Estimates from a network trained on simulations for known or invented materials (not calculations).

Compound	Symmetry	Functional	Result
Sn3Pt2CuLa2Ca	Amm2	ML-r²SCAN	elastic stiffness constant C12 59 GPa
Sn4Pt4Y	P6_3/mmc	ML-r²SCAN	volume-specific absorption cross-section σ_abs/V of a small sphere in H₂O (700–1350 nm) 5.10 μm²/μm³
La3Sr	Pmmn	ML-r²SCAN	(ρλ)_max (worst transport axis) 47.3 ×10⁻¹⁶ Ω m²
C13Cl16P2O5	P-1	ML-r2SCAN+rVV10 shifted to the HSE06 gap	optical anisotropy Δn (589 nm) 0.158